| formula | functional | remark | barrier height for holes going from BaSn0.25Ti0.75O3 to AgTaO3 [eV] |
|---|---|---|---|
| BaSn0.25Ti0.75O3/AgTaO3, coherently strained to (001)-oriented Ba0.5Sr0.5TiO3 | an ML model of a dielectric-dependent hybrid + spin-orbit coupling | this method failed a lab check | -0.57 |